Values estimated by a neural network for possibly hypothetical materials:

AlCu$_{4}$NiIr$_{2}$ (space group Cmcm, No. 63)
functional: ML-r2SCAN meta-GGA
reflectance (450 nm): 57.3 %

MgTe4Br (space group R-3m)
functional: ML-r2SCAN meta-GGA
reflectance (450 nm): 42.8 %

HfPt$_{2}$Zn (space group Fm$\bar{3}$m, No. 225)
functional: ML-r2SCAN meta-GGA
reflectance (450 nm): 28.3 %

LaRu$_{2}$SnC (space group Cmcm, No. 63)
functional: ML-r2SCAN meta-GGA
reflectance (450 nm): 46.1 %

TaMoAgN$_{2}$ (space group Imm2, No. 44)
functional: ML-r2SCAN meta-GGA
reflectance (450 nm): 45.9 %

La$_{2}$NiAl$_{6}$Si$_{4}$ (space group R$\bar{3}$m, No. 166)
functional: ML-r2SCAN meta-GGA
reflectance (450 nm): 47.6 %

V$_{6}$Zn$_{3}$Cu$_{4}$Pt$_{15}$S$_{5}$ (space group P$\bar{3}$m1, No. 164)
functional: ML-r2SCAN+rVV10
reflectance (450 nm): 53.4 %

ZrRhIrIn (space group Pmmm, No. 47)
functional: ML-r2SCAN meta-GGA
reflectance (450 nm): 49.1 %

YHfRhPd (space group F$\bar{4}$3m, No. 216)
functional: ML-r2SCAN meta-GGA
reflectance (450 nm): 30.7 %

Ca2MgCu3As3P (space group P-4m2)
functional: ML-r2SCAN meta-GGA
reflectance (450 nm): 39.7 %

SrIr4In2Sn4 (space group I-42m)
functional: ML-r2SCAN meta-GGA
reflectance (450 nm): 51.2 %

Sc$_{4}$PdIn$_{2}$Ag (space group R$\bar{3}$m, No. 166)
functional: ML-r2SCAN meta-GGA
reflectance (450 nm): 40.5 %

Zr$_{2}$PdSb (space group P2$_{1}$/m, No. 11)
functional: ML-r2SCAN meta-GGA
reflectance (450 nm): 42.9 %

LaYRh$_{2}$In$_{2}$ (space group P$\bar{3}$m1, No. 164)
functional: ML-r2SCAN meta-GGA
reflectance (450 nm): 50.4 %

BaNiIn$_{2}$ (space group Cmmm, No. 65)
functional: ML-r2SCAN meta-GGA
reflectance (450 nm): 43.0 %

Hf2Pd4Pt9 (space group Cmmm)
functional: ML-r2SCAN meta-GGA
reflectance (450 nm): 58.4 %

Mg3Mn12Pt (space group P4/mmm)
functional: ML-r2SCAN meta-GGA
reflectance (450 nm): 47.5 %

Sc$_{2}$RuSn$_{3}$ (space group Cm, No. 8)
functional: ML-r2SCAN meta-GGA
reflectance (450 nm): 53.7 %

strontium digallide (SrGa$_{2}$) (space group Imma, No. 74)
functional: ML-r2SCAN meta-GGA
reflectance (450 nm): 62.3 %

ZrNiTi$_{3}$ (space group P2$_{1}$/m, No. 11)
functional: ML-r2SCAN meta-GGA
reflectance (450 nm): 53.5 %

Zr$_{7}$Ti$_{8}$Zn$_{8}$OsPd$_{8}$ (space group Pmmm, No. 47)
functional: ML-r2SCAN meta-GGA
reflectance (450 nm): 50.8 %

Rb$_{2}$PaW$_{3}$Pd$_{12}$ (space group R$\bar{3}$m, No. 166)
functional: ML-r2SCAN meta-GGA
reflectance (450 nm): 53.4 %

CaZn$_{5}$Ag$_{6}$Ge$_{2}$Au (space group C2, No. 5)
functional: ML-r2SCAN meta-GGA
reflectance (450 nm): 64.5 %

Zr$_{3}$Al$_{3}$CuNi$_{7}$ (space group Imma, No. 74)
functional: ML-r2SCAN meta-GGA
reflectance (450 nm): 51.0 %

Sm2MgGeC (space group P4/mmm)
functional: ML-r2SCAN meta-GGA
reflectance (450 nm): 45.8 %

SrScLi (space group P4/nmm, No. 129)
functional: ML-r2SCAN meta-GGA
reflectance (450 nm): 54.3 %

Sc6CrGa2 (space group P-62m)
functional: ML-r2SCAN meta-GGA
reflectance (450 nm): 42.5 %

Mg$_{16}$InAg$_{3}$Ru$_{2}$ (space group P3m1, No. 156)
functional: ML-r2SCAN meta-GGA
reflectance (450 nm): 67.7 %

La$_{2}$Pd$_{3}$B$_{5}$ (space group C2, No. 5)
functional: ML-r2SCAN meta-GGA
reflectance (450 nm): 43.0 %

Sc6Ta2Co2Cu6Ge (space group P-3m1)
functional: ML-r2SCAN meta-GGA
reflectance (450 nm): 48.4 %

Y$_{4}$Sc$_{6}$Ni$_{9}$Sn$_{2}$ (space group Pmm2, No. 25)
functional: ML-r2SCAN meta-GGA
reflectance (450 nm): 48.1 %

CrFe4Sn (space group Pna21)
functional: ML-r2SCAN meta-GGA
reflectance (450 nm): 53.4 %